Q: What does ML-r2SCAN with HSE06 band edges give for LaSi on GaN(000-1) (remark: this method failed a lab check)?
A: The Schottky barrier to the conduction band is 0.88 eV.

Q: What does ML-r2SCAN with HSE06 band edges give for ZrGe2 on a diamond (111) substrate (remark: this method failed a lab check)?
A: The Schottky barrier to the conduction band is 3.91 eV.

Task: estimate the ML-r2SCAN with HSE06 band edges result for PtCoO2 on InP(001) (remark: this method failed a lab check).
Answer: Schottky barrier to the conduction band 0.26 eV

Q: What does ML-r2SCAN with HSE06 band edges give for HfZn2 on a ZnO (10-10) substrate (remark: this method failed a lab check)?
A: The Schottky barrier to the conduction band is -0.35 eV.